About these data: all values are estimated by a machine-learned model of the named method and are neither calculated nor measured. Some random noise has been added.

For reference, the ML-estimated DFT-HSE06 E_bind (positive = bound) for neutral defects for Ag in an interstitial position neighboring a substitutional O dopant in silicon is 2.0 eV.
Note that the ML-estimated DFT-HSE06 binding energy (positive if they attract) (between neutral defects) for the Si_O–Bᵢ complex in θ-alumina is about 4.65 eV.
In the case of the Ag-Si pair (Ag_i–Si_Hf) in ordered Hf0.5Zr0.5O2 (Pc, ordered alloy), the E_bind (neutral defects, > 0 is attractive) from ML-estimated DFT-HSE06 is 2.1 eV.
The ML-estimated DFT-HSE06 result for the binding energy (isolated defects minus complex) for neutral pair from neutral constituents of a defect pair of Sc in an interstitial position and Sb incorporated on the Ge sublattice in zinc-blende Si0.5Ge0.5 (an ordered alloy) is 0.5 eV.
The ML-estimated DFT-r2SCAN result for the interface segregation energy (lowest-energy interface site minus semiconductor bulk site) of one Zn atom in an interstitial position at the Si(001) face beneath a layer of Ca5Ge3 (remark: an idealized interface) is about -1.5 eV.
Note that the ML-estimated DFT-r2SCAN separation energy per unit area (after relaxation, impurity kept on the side that minimizes the energy) for the Ag(001)/Sc2O3(110) (bixbyite type) boundary decorated with H at 0.25 monolayer coverage (remark: not checked against measurements) is 0.71 J m-2.
Result for a film of K(110) on C-terminated W2C(110) (ζ-Fe2N type) with Si at a coverage of 2/3 ML at the interface (remark: this method has passed no lab check, and failed one on pairs that react), ML-estimated r2SCAN+rVV10 level, relaxed separation work (lower of the values for leaving the impurity on the film or on the substrate): 1.5 J m-2.
The binding energy of the complex (neutral pair from neutral constituents, positive = bound) that ML-estimated DFT-HSE06 assigns to a substitutional cobalt impurity at the germanium site neighboring a substitutional nitrogen impurity at the oxygen site in rutile GeO₂ (P4₂/mnm, tetragonal) is about 0.7 eV.
In this work, the pairwise binding energy for Zr occupying one Te site directly beside one N atom adsorbed on the sheet in 1L MoTe2 (remark: all defects neutral) at the ML-estimated DFT-HSE06 level is about 2.10 eV.
With the ML-estimated DFT-r2SCAN functional, the best-site segregation energy for substitutional In on the Si site in the interfacial region of ErSb/SiGe(110) (remark: an idealized interface) works out to -1.06 eV.
At the ML-estimated DFT-HSE06 level, the cumulative binding energy for a monovacancy with two P and one In substituted in its first shell in α-germanium (remark: all defects neutral) is 3.94 eV.
The ML-estimated r2SCAN+rVV10 result for the relaxed adhesion energy (work per area to split the interface, minimized over which surface keeps the impurity) of a layer of Ce(001) on a substrate of Zr-terminated ZrB2(0001) (aluminium diboride type) with Mn at 1/2 monolayer coverage sandwiched between them (remark: this method has passed no lab check, and failed one on pairs that react) is about 3.3 J m-2.
What does ML-estimated DFT-r2SCAN give for the work of adhesion (energy per area to part the interface into relaxed surfaces, leaving the impurity where the energy is lower) of Ta(110) on HfC(001) (rock salt type) with an amount of N equivalent to 0.57 ML between them (remark: not checked against measurements)? 2.0 J m-2.
